Surrogate-model predictions

Cmc21 Cs2Se3(010) on P21/c Ca3WO6(001)
functional: estimated r2SCAN+rVV10
ideal work of separation: 0.45 J m⁻²

P6/mmm YGa2(0001) on P63/mcm Y5Si3(0001)
functional: estimated r2SCAN+rVV10
ideal work of separation: 2.24 J m⁻²